# Output of a DFT surrogate for possibly hypothetical materials

MgMn(BO3)2 (R-3), B vacancy; ML-r2SCAN with HSE06 band edges (remark: further charges may be stable); transition level ε(0/+) measured down from the CBM 2.08 eV
monoclinic BiScO3, point defect Zr_Sc; ML-r2SCAN with HSE06 band edges (remark: further charges may be stable); transition level ε(0/+) measured down from the CBM 0.50 eV
Mg2SnSiP4 (I-4), Al on Mg's site; ML-r2SCAN with HSE06 band edges (remark: further charges may be stable); transition level ε(0/+) measured down from the CBM 0.06 eV
wadeite (K2ZrSi3O9), point defect H_Zr; ML-r2SCAN with HSE06 band edges (remark: further charges may be stable); transition level ε(0/+) measured down from the CBM 3.35 eV
CaMgB14 (Imma), point defect Al_B; ML-HSE06 (remark: further charges may be stable); transition level ε(0/+) measured down from the CBM 1.49 eV
SnS2 (R-3m), point defect Li_i; ML-HSE06 (remark: further charges may be stable); transition level ε(0/+) measured down from the CBM 0.03 eV
ZnS (P3m1), interstitial S; ML-r2SCAN with HSE06 band edges (remark: further charges may be stable); transition level ε(0/+) measured down from the CBM 2.77 eV
NaGaBr4 (P4_2/nmc), point defect Mg_Na; ML-DD-RSH-CAM (remark: further charges may be stable); transition level ε(0/+) measured down from the CBM 1.52 eV
GeH8C10SO9 (P-1), point defect N_O; ML-HSE06 (remark: further charges may be stable); transition level ε(0/+) measured down from the CBM 3.50 eV
In7GaP8 (F-43m), point defect Va_P; ML-DD-RSH-CAM (remark: further charges may be stable); transition level ε(0/+) measured down from the CBM 0.34 eV
Ba2SrBi2 (Cmc21), Eu on Ba's site; ML-DD-RSH-CAM (remark: further charges may be stable); transition level ε(0/+) measured down from the CBM 1.01 eV
BiTa3O9 (C2/m), F on O's site; ML-r2SCAN with HSE06 band edges (remark: further charges may be stable); transition level ε(0/+) measured down from the CBM 0.04 eV
MgHfO3 (Cmcm), point defect O_i; ML-r2SCAN with HSE06 band edges (remark: further charges may be stable); transition level ε(0/+) measured down from the CBM 4.52 eV
Sc2Si2O7 (C2/m), point defect Cl_O; ML-r2SCAN with HSE06 band edges (remark: further charges may be stable); transition level ε(0/+) measured down from the CBM 0.99 eV
YF3 (Pnma), point defect Br_F; ML-HSE06 (remark: further charges may be stable); transition level ε(0/+) measured down from the CBM 7.71 eV
AgZn2GaO4 (I-42m), point defect N_O; ML-r2SCAN with HSE06 band edges (remark: further charges may be stable); transition level ε(0/+) measured down from the CBM 1.54 eV
Li4Ta3NbO12 (R3), Zn on Li's site; ML-DD-RSH-CAM (remark: further charges may be stable); transition level ε(0/+) measured down from the CBM 0.96 eV
CGe2O4I (P4/mmm), point defect Va_I; ML-r2SCAN with HSE06 band edges (remark: further charges may be stable); transition level ε(0/+) measured down from the CBM 1.09 eV
Bi2Se3 (C2/m), point defect Br_Se; ML-HSE06 (remark: further charges may be stable); transition level ε(0/+) measured down from the CBM 0.00 eV
Cu2InGaTe2Se2 (C2), point defect Zn_Cu; ML-HSE06 (remark: further charges may be stable); transition level ε(0/+) measured down from the CBM 0.00 eV
SrHfN2 (R-3m), point defect H_i; ML-r2SCAN with HSE06 band edges (remark: further charges may be stable); transition level ε(0/+) measured down from the CBM 0.00 eV
Mg3SnO (Pm-3m), point defect Cl_O; ML-r2SCAN+rVV10 with HSE06 band edges (remark: further charges may be stable); transition level ε(0/+) measured down from the CBM 0.00 eV
NaBi2Se3Cl (P21/m), Lu on Bi's site; ML-HSE06 (remark: further charges may be stable); transition level ε(0/+) measured down from the CBM 1.39 eV
MgHgZn2S4 (I-42m), point defect Al_Zn; ML-r2SCAN with HSE06 band edges (remark: further charges may be stable); transition level ε(0/+) measured down from the CBM 0.01 eV
In2Bi5Sb3S15 (P21/m), Tm on Bi's site; ML-r2SCAN+rVV10 with HSE06 band edges (remark: further charges may be stable; 4f levels left out); transition level ε(0/+) measured down from the CBM 1.46 eV
Zn2Si2AsP3 (C2), Li on Zn's site; ML-r2SCAN with HSE06 band edges (remark: further charges may be stable); transition level ε(0/+) measured down from the CBM 1.94 eV
Cu2HgGeSeS3 (Cm), point defect Mg_Cu; ML-r2SCAN with HSE06 band edges (remark: further charges may be stable); transition level ε(0/+) measured down from the CBM 0.00 eV
PbS (Fm-3m), I on S's site; ML-HSE06 (remark: further charges may be stable); transition level ε(0/+) measured down from the CBM 0.00 eV
In2P3N7 (C2/c), Mn on In's site; ML-HSE06 (remark: further charges may be stable); transition level ε(0/+) measured down from the CBM 3.00 eV
Mg2CdSe3 (Cc), point defect Li_Mg; ML-r2SCAN+rVV10 with HSE06 band edges (remark: further charges may be stable); transition level ε(0/+) measured down from the CBM 2.58 eV
Nb2O5 (Cc), point defect Mo_Nb; ML-HSE06 (remark: further charges may be stable); transition level ε(0/+) measured down from the CBM 0.85 eV
LiTaSiO5 (Pnma), W on Ta's site; ML-HSE06 (remark: further charges may be stable); transition level ε(0/+) measured down from the CBM 1.82 eV